According to ML-r²SCAN+rVV10, O₂Pd₂Y₅ [Cmce] has a plasma frequency of 2.05 eV.
According to ML-r²SCAN, the (010) facet of Ga₂IrNd [Cmcm] has a work function of 2.80 eV.
According to ML-r²SCAN+rVV10 with HSE06 band edges, the Dy(0001) [P6₃/mmc]/InSbS₃(001) [Pnma] interface (remark: this method failed a lab check; 4f levels left out) has an electron barrier of 0.36 eV.
According to ML-r²SCAN+rVV10, the (001) facet of C₉H₁₂N₂O₂S [P2₁] has a surface energy of 0.12 J/m2.
At the ML-r²SCAN with HSE06's shift level, Ta₂O₅-PbO glass (45 mol% PbO, balance Ta₂O₅) (remark: a learned potential made the glass; this method failed a lab check) shows a predicted Tauc gap of 4.26 eV.
According to ML-r²SCAN+rVV10, BaS₄SiSn [P2₁/m] has a mean electron mass of 0.71 m_e.
According to ML-r²SCAN+rVV10, a neutral Cd vacancy (V_Cd) in Cd₃HgS₆Zn₂ [Pmc2₁] (Cd-rich chemical potentials) has a defect formation energy of 3.88 eV.
According to ML-r²SCAN, Ce₁₂O₂₄Tl [R3̄] has a bulk modulus of 166 GPa.
At the ML-r²SCAN level, AgIn₃O₆ [R3] shows an electronic permittivity of 6.99.
According to an ML model of the study of adsorption in HSE06 (starting from r²SCAN's structures), the (0001) surface of Zr5B3 [P-3m1] has an adsorption energy of O by HSE06 of -3.45 eV.
According to ML-r²SCAN, the (001) facet of CrN₄Sc₂ [Pnma] (from the bulk band edges) has an ionization energy of 5.64 eV.
At the ML-r²SCAN level, SnO₂-Ga₂O₃-MgO glass (15.9 mol% MgO and 13.6 mol% Ga₂O₃, balance SnO₂) (remark: a learned potential made the glass) shows a static dielectric constant of 13.6.